Surrogate-model predictions

Within ML-estimated hybrid DFT (HSE06), an interstitial vanadium atom next to an O-on-P substitution in GaP (remark: shallow levels aren't counted) is found to have a (0/-1) thermodynamic transition level above the valence band edge of 2.06 eV.
Within ML-estimated HSE06, the Bi_C-O_C complex in 4H-SiC (remark: shallow levels aren't counted) is found to have a 0/-1 ionization level above the VBM of 2.69 eV.
Within estimated HSE06, the P-on-Si substitution with one In atom in place of a host Si atom as its nearest neighbour in sinoite (Si2N2O) is found to have a Fermi-level-dependent binding energy at the valence band's top of 0.37 eV.
Interstitial Sb carrying total charge +1 in quartz-type GeO2 was studied in ML-predicted r2SCAN, where its migration energy equals 0.89 eV.
Within estimated r2SCAN, Pd interstitial with charge +2 in polar orthorhombic HfO2 is found to have a kinetic barrier to long-range diffusion of 2.18 eV.
Tin in place of one silicon atom next to tin replacing a silicon atom in low quartz (SiO2) was studied in surrogate HSE06, where its binding energy (positive if they attract) (between neutral defects) equals -0.15 eV.
As on the Y site paired with a Y vacancy carrying total charge -3 in Y2O3 in Ia-3 (bixbyite) was studied in ML-estimated HSE06, where its migration energy equals 2.47 eV.
Substitutional S on the N site with the Ti-on-Si substitution as its nearest neighbour in β-Si3N4 was studied in ML-HSE06, where its binding energy (Fermi level at mid-gap) equals 0.56 eV.
Iron on the molybdenum site next to a copper interstitial in molybdenite (MoS2) in P63/mmc was studied in ML-predicted HSE06, where its pair binding energy (Fe_Mo(0) + Cu_i(+1) → Fe_Mo–Cu_i(+1)) equals 0.09 eV.
An interstitial Cr atom directly beside substitutional Cl on the N site in wurtzite AlN was studied in estimated HSE06 (remark: shallow levels aren't counted), where its transition level for +2/+1 relative to the VBM equals 4.1 eV.
Within surrogate HSE06, the Ti_Hf substitutional defect in the first coordination shell of the Mg_Si substitutional defect in HfSiO4 in I41/amd (remark: shallow levels aren't counted) is found to have a distance of the -1/-2 level below the conduction band of 5.65 eV.
An interstitial Li atom in the first coordination shell of one Li atom in an interstitial position in diamond cubic Si in Fd-3m was studied in ML-HSE06, where its complex binding energy, Li_i(+1) + Li_i(+1) + 2 e⁻ → Li_i–Li_i(0) equals -0.03 eV.
Within estimated HSE06, Sn in place of one C atom paired with interstitial F in C in Fd-3m (remark: shallow levels aren't counted) is found to have a 0/-1 level relative to the VBM of 1 eV.
The nearest-neighbour configuration of the Mg_Ga substitutional defect and the Mn_i defect in zinc-blende GaAs was studied in ML-estimated HSE06 (remark: shallow levels aren't counted), where its CBM-referenced depth of ε(0/-1) equals 0.14 eV.
The nearest-neighbour configuration of a vacant N site and substitutional F on the N site in cubic BN was studied in ML-estimated HSE06 (remark: shallow levels aren't counted), where its location of ε(+3/+2) above the valence band edge equals 2.16 eV.
A complex of W on the In sublattice and the Cl_O substitutional defect at nearest-neighbour separation in bixbyite In2O3 in Ia-3 was studied in surrogate HSE06, where its neutral binding energy equals -0.73 eV.
Within ML-estimated HSE06, a complex of chlorine in place of one oxygen atom and a nitrogen atom occupying an oxygen site in anatase TiO2 in I41/amd is found to have an association energy for Cl_O(+1) + N_O(+7) → Cl_O–N_O(+8) of -0.53 eV.
The nearest-neighbour configuration of a single Fe interstitial and substitutional Mo on the Zr site in monoclinic ZrO2 was studied in ML-HSE06 (remark: shallow levels aren't counted), where its +2/+1 level relative to the VBM equals 3.04 eV.
Within ML-predicted HSE06, a Co atom at an interstitial site next to a F atom at an interstitial site in Ge-I is found to have a fixed-charge binding energy (q = 0) of 0.52 eV.
Cd on Pt moving with a neighbouring V_Pt in Pt (fcc) was studied in estimated r2SCAN, where its migration enthalpy equals 1.52 eV.
K at an interstitial site next to one N atom in place of a host O atom in rhombohedral LaAlO3 in R-3c was studied in ML-HSE06 (remark: shallow levels aren't counted), where its transition level for +5/+4 relative to the VBM equals 0.43 eV.
C on O's site next to C on O's site in A-type La2O3 was studied in ML-estimated HSE06 (remark: shallow levels aren't counted), where its transition level above valence band (-1/-2) equals 4.11 eV.
Within ML-HSE06, a nearest-neighbor pair of an extra, interstitial lithium atom and zirconium replacing a cadmium atom in zinc-blende CdTe is found to have a binding energy when E_F lies at mid-gap of -0.61 eV.
Within estimated HSE06, Ga on the P sublattice next to Be at a site normally held by In in zinc-blende InP in F-43m is found to have a neutral-state association energy of 1.43 eV.